tetragonal Sr$_6$Ga$_2$O$_8$(O$_2$) (I4/m, tetragonal), (1 0 1) face / ML-r2SCAN / valence band maximum below the vacuum level: 4.3 eV
hexagonal Sr$_3$MgH$_8$ (P6$_3$mc, hexagonal) / ML-r2SCAN / formation energy per atom: -0.5 eV atom⁻¹
orthorhombic LaCoO$_3$(0 1 2) (Pcca, orthorhombic) / ML-r2SCAN+U / valence band maximum below the vacuum level: 5.3 eV
tetragonal Sn (I4$_1$/amd, tetragonal), dilute Mg solute / ML-r2SCAN / enthalpy of solution from the pure element: 0.0 eV
hexagonal In$_6$RuTe$_2$ (P$\bar{6}$2m, hexagonal) / ML-r2SCAN / estimated band gap: 0.0 eV
rhombohedral B$_3$Co$_{17}$ (R$\bar{3}$, rhombohedral) / ML-HSE06 / estimated band gap: 0.0 eV
glassy Ti–Te–Se (41 at.% Ti, 26 at.% Te and 33 at.% Se) / ML-r2SCAN+rVV10 (remark: a learned potential made the glass) / E: 46 GPa
V (110)/zabuyelite-structured Li$_2$CO$_3$ (001) interface / ML-r2SCAN+rVV10 (remark: this method failed a lab check) / separation work: 0.7 J/m²
CdGa2GeN4 (I-42m) / ML-r2SCAN / ε$_s$: 11
RbLi2YSe3 (P213) / ML-r2SCAN+rVV10 / electron effective mass m*: 1.4 mₑ
tetragonal SrNi$_2$MnF$_8$ (I$\bar{4}$, tetragonal) / ML-r2SCAN+U / modulus of rigidity (G): 24 GPa
TaB2 (I41/amd), B migration by the interstitial mechanism, path: the easiest / ML-r2SCAN on a learned potential's paths / migration energy barrier: 0.3 eV
monoclinic Ca$_3$Al$_2$As$_4$ (C2/c, monoclinic), carbon-on-arsenic substitution, under the most favorable growth conditions for the defect / ML-r2SCAN with HSE06 band edges (remark: further charges may be stable) / defect formation energy with E$_F$ halfway between the VBM and CBM: 1.5 eV
a-Ga–Ge–Si (72 at.% Ga, 22 at.% Ge and 6 at.% Si) / ML-r2SCAN+D3 (remark: a learned potential made the glass) / estimated band gap (tail states excluded): 1.6 eV
amorphous SiO2/HfO2 with an oxide layer of 75% Ce and 25% La / ML-r2SCAN (remark: a learned potential made the glass; this method failed a lab check; the HfO2 is largely crystalline) / V$_{th}$ shift: -0.51 V
Pnma GeSe (001)/I4/mcm BaTe$_2$ (100) stack / ML-r2SCAN+rVV10 with HSE06 band edges / E$_v$(film) - E$_v$(substrate): -0.3 eV